Surrogate-model predictions

| Crystal | Symmetry | Case | Method | Reaction energy gain for Ag_Hf(-3) + Br_O(-1) → Ag_Hf–Br_O(-4) [eV] |
|---|---|---|---|---|
| HfO2 | Pca21 | Ag at a site normally held by Hf paired with Br substituting for O at nearest-neighbour distance | ML-HSE06 | 0.85 |